Estimates, from a fitted model

ML-estimated bulk modulus [GPa]:
Mg0.99Mn0.01O2H2: 40.8
SiW2: 293
Re0.5Mo0.5Si2: 218
Hg0.9Pt0.1Se: 50
Zn2FeH6: 73
HfBe12: 131
KC3 (I4/mcm): 24.7
cubic Pt0.75Pd0.25 (Fm-3m): 262
Sr2NiO2N2Ge2: 84
Sr6Al3In4P11: 56
Cs2PdSi2: 21.6
tetragonal CaDy2Al2O7 (I4/mmm): 184
CaNiO: 108
CN2: 86
MnFe0.5Ru0.5P: 148
Zn0.43Mn0.57Se (F-43m): 55